Output of a DFT surrogate (not simulated directly):

Formula & Method & Remark & Dens. [g/cm^3] \\
\hline
HfNbLuOx glass (Hf:Nb:Lu = 61:28:11) & ML-r2SCAN+rVV10 & a learned potential made the glass & 7.95 \\